Approximate values from a learned model (not calculations):

[ML-DFT (r2SCAN)] orthorhombic silver selenate (Ag2SeO4) (space group Fddd), (001) surface plane: estimated band gap energy at the crystal face = 0.9 eV
[ML-r2SCAN+rVV10] triclinic C9H11Cd2MgO13 (001) (space group P-1): estimated band gap energy at the crystal face = 4.0 eV
[ML-DFT (r2SCAN)] triclinic Cs2Al2O9Ta2 (2-10) (space group P-1): estimated band gap energy at the crystal face = 4.3 eV
[ML-r2SCAN+rVV10] triclinic C9H10CeBrO12 (010) (space group P-1): estimated band gap energy at the crystal face = 0.7 eV
[ML-DFT (r2SCAN)] triclinic Nb2Y4O11 (110) (space group P-1): estimated band gap energy at the crystal face = 3.5 eV
[ML-DFT (r2SCAN)] monoclinic VNi23Mg12O36 (110) (space group Cm): estimated band gap energy at the crystal face = 0.8 eV
[ML-DFT (r2SCAN)] monoclinic barium calcium carbonate (BaCa(CO3)2) (space group P21/m), (001) surface plane: estimated band gap energy at the crystal face = 4.8 eV
[ML-r2SCAN+U] La2TiO5 (space group R3c), (11-20) surface: estimated band gap energy at the crystal face = 3.6 eV